These calculated values have been blurred a little, so none is exact

approximate r2SCAN predicts that the +2 state of Pt atom at an interstitial site in Hf0.5Zr0.5O2 in hafnia's polar orthorhombic form, with Hf and Zr in alternate (001) planes has a long-range migration barrier (along [1 0 0]) of 2.03 eV.
approximate HSE06 predicts that S_O with a neighbouring V_O in the +2 charge state in GeO2 (rutile) has a migration enthalpy (within the (0 0 1) plane) of 1.79 eV.
approximate HSE06 gives the +2 state of the interstitial Be atom in zinc-blende GaSb (remark: r2SCAN's barrier changed by +0.40 eV from the smaller supercell to the larger, so it may not be converged in the cell's size) a rate-limiting migration barrier (in all three dimensions) of 0.39 eV.
approximate HSE06 gives Sc on B moving with a neighbouring V_B carrying total charge -3 in cubic BN a migration barrier (in all three dimensions) of 4.35 eV.
approximate HSE06 gives mobile interstitial Hf with charge +2 in rock-salt MgO (unpaired electrons: 2) (remark: If the spin changes on the way, to 0 unpaired electrons, the barrier in r2SCAN could be as low as 0.82 eV; If the spin changes on the way, to 0 unpaired electrons, the barrier in HSE06 could be as low as 0.78 eV) a migration barrier (in all three dimensions) of 1.53 eV.
approximate r2SCAN predicts that Sb_int [+1] in BAs (zinc-blende) has an energy barrier for diffusion (excluding formation) (in all three dimensions) of 3.24 eV.
approximate r2SCAN predicts that H in interstitial configuration in the -1 charge state in wurtzite AlN has an activation energy for migration (along [0 0 1]) of 1.75 eV.
approximate r2SCAN predicts that interstitial Ru atoms [+4] in anatase TiO2 (unpaired electrons: 2) has a migration barrier (in all three dimensions) of 1.84 eV.
approximate r2SCAN gives the +2 state of Si on interstitial sites in ZnTe (zinc-blende) a migration barrier (in all three dimensions) of 1.07 eV.
approximate r2SCAN predicts that vanadium hopping between interstitial positions in ordered zinc blende InGaAs$_2$ (P-4m2) (2+ charge state, unpaired electrons: 3) has a migration energy in the (0 0 1) plane of 0.98 eV.
approximate HSE06 gives diffusing Mo interstitials [+2] in orthorhombic Si2N2O (unpaired electrons: 4) a migration barrier (along [0 0 1]) of 0.21 eV.
approximate r2SCAN predicts that interstitial Br atoms [-1] in CaF2 (Fm-3m) (fluorite-type) has a migration barrier (within the (1 1 1) plane) of 0.17 eV.
approximate HSE06 gives N hopping via vacancies in Sc2O3 (Ia-3) (bixbyite, on O's site, paired with a vacancy of O, charge +1) a kinetic barrier to long-range diffusion (in all three dimensions) of 1.77 eV.
approximate r2SCAN gives vacancy-mediated B_Al (V_Al partner) [-3] in AlAs (zinc-blende) (remark: The lowest form's or the saddle's largest moves, in the smaller cell and then in HSE06, add up to over 0.8 Å, so HSE06's value is less sure) a migration barrier (in all three dimensions) of 2.94 eV.
approximate r2SCAN gives interstitially diffusing C carrying total charge +4 in SnO2 (rutile) a migration barrier (along [0 0 1]) of 0.93 eV.
approximate r2SCAN predicts that mobile interstitial B in charge state +3 in In2O3 (Ia-3) (bixbyite) has a rate-limiting migration barrier (in all three dimensions) of 1.51 eV.
approximate r2SCAN predicts that the Ti_Ga-V_Ga pair, q = -2 in zinc-blende GaAs has a rate-limiting migration barrier (in all three dimensions) of 1.76 eV.
approximate r2SCAN predicts that Ga migration by the vacancy mechanism in ZnSe (F-43m) (zinc-blende, on Zn's site, paired with a vacancy of Zn, charge -1) has a rate-limiting migration barrier (in all three dimensions) of 2.48 eV.
approximate r2SCAN predicts that H atom at an interstitial site in the -1 charge state in rhombohedral LaAlO3 has a kinetic barrier to long-range diffusion (within the (0 0 1) plane) of 0.75 eV.
approximate r2SCAN predicts that Au on interstitial sites in the -1 charge state in α-Al2O3 (remark: In r2SCAN a form with the displaced host atom further from the guest, or the host further rearranged, lies up to 0.1 eV below the lowest compact form) has a diffusion barrier (in all three dimensions) of 1.28 eV.
approximate r2SCAN predicts that Pd interstitial carrying total charge 0 in zircon, ZrSiO4 has a migration enthalpy (along [0 0 1]) of 0.33 eV.
approximate HSE06 gives N in interstitial configuration [-3] in HfO2 (Pca21) (polar orthorhombic) (remark: r2SCAN's barrier changed by -0.35 eV from the smaller supercell to the larger, so it may not be converged in the cell's size) a kinetic barrier to long-range diffusion (along [0 0 1]) of 0.95 eV.
approximate r2SCAN gives Au(i)^-1 in Y3Al5O12 (garnet) (remark: r2SCAN's barrier changed by +0.37 eV from the smaller supercell to the larger, so it may not be converged in the cell's size; In r2SCAN a form with the displaced host atom further from the guest, or the host further rearranged, lies up to 0.9 eV below the lowest compact form) a migration barrier (in all three dimensions) of 1.06 eV.
approximate HSE06 predicts that H atom at an interstitial site in charge state -1 in rhombohedral YOF has a migration barrier (in all three dimensions) of 1.93 eV.